C3H8ClNO2 (space group P21/c, No. 14) was studied in ML-r²SCAN+rVV10, where its shear modulus μ equals 7.1 GPa.
Within ML-DFT-r2SCAN, FrRbTiF6 (space group P312) is found to have an effective mass (holes) of 22.9 m₀.
GaN with an amorphous Ta0.7Ga0.3O2.2 overlayer was studied in ML-r²SCAN with hybrid band edges (remark: a learned potential made the glass; this method failed a lab check), where its conduction band offset ΔEc (positive if lower in GaN) equals 1.51 eV.
Within ML-r²SCAN+rVV10, CdS(110) (F-43m) deposited on SrS(100) (Fm-3m) (remark: this method failed a lab check) is found to have an interface separation energy of 0.53 J m⁻².